Estimates, from a fitted model

# ML-estimated Debye temperature θ_D [K]; ML-estimated bulk modulus [GPa]
LaIr2S2 | 256 130
Sr2Fe2CuAs2O2 | 271 73
GaSb0.88P0.12 | 282 61
Al2Pr5Se | 206 50
TbBSb | 294 90
Hg0.0093Te2Ir0.9207 | 222 100
Sr2CuTe0.88W0.12O6 | 393 130
SnPtBi2 | 153 77
Rb3Zn2PO6 | 293 54
CoPH5CO7 | 434 39
GdGaCs2O12Si4 | 393 67
YRhSn5 | 243 80
EuBiO3 | 302 110
LaCu2P2 | 344 90
Tm3Al3Fe3Ag | 301 100
Mg0.99Cd0.01Hg [Pm-3m] | 183 53
Rh14V5Y2 | 360 210
Zr14Co27Ga3 | 385 160
BiNaSeO | 213 49
KBI9Na3F5 | 130 15
CoI3 | 122 14
NbAgS3 | 281 90
CeFe2P2 | 406 100
CePd2Pb | 165 90